Crystal; Symmetry; Theory; Vibrational free energy at 50 K [meV per atom]
CaAg8Zn2; C2/m; ML-DFT-r2SCAN; 19.2
Ge24N31H; #160; ML-DFT-r2SCAN; 90.1
VW4S10; #160; ML-r²SCAN+rVV10; 52.4
Y6CoO12; R-3; ML-DFT-r2SCAN; 61.0
MgSc(CrO3)2; #148; ML-DFT-r2SCAN; 72.8
Si2SeS3; #8; ML-r²SCAN+rVV10; 51.7
Ag2CoCl4; P2/m; ML-r²SCAN+U; 23.9
B4VMoO8; #12; ML-r²SCAN+U; 113.2